Estimated by a model fitted to DFT

hexagonal Tm (10-11)/hexagonal Nb4AlC3 (0001) interface | ML-r²SCAN+rVV10 | interfacial work of separation: 3.32 J m-2
tetragonal CoPt (100)/B2 NdZn (110) interface | ML-r²SCAN+rVV10 | interfacial work of separation: 3.97 J m-2
monoclinic Ta2Te3 (20-1)/cubic LaRh2 (111) interface | ML-r²SCAN+rVV10 | interfacial work of separation: 1.49 J m-2
tetragonal CsAgO (110)/tetragonal Zr3GeO8 (101) interface | ML-r²SCAN+rVV10 | interfacial work of separation: 1.33 J m-2
Pt(001) on HfC(110) (rock salt structure) | ML-r²SCAN+rVV10 (remark: this method has passed no lab check, and failed one on pairs that react) | interfacial work of separation: 5.17 J m-2
cubic ScPt (110)/olivine-type BeAl2O4 (100) interface | ML-r²SCAN+rVV10 (remark: this method failed a lab check: work of separation) | interfacial work of separation: 2.71 J m-2
full-Heusler Co2MnAl (100)/cubic TiN (100) interface | ML-r²SCAN+rVV10 | interfacial work of separation: 3.04 J m-2
tetragonal ZrAl3 (001)/monoclinic ZnAs2 (100) interface | ML-r²SCAN+rVV10 (remark: this method failed a lab check: work of separation) | interfacial work of separation: 1.32 J m-2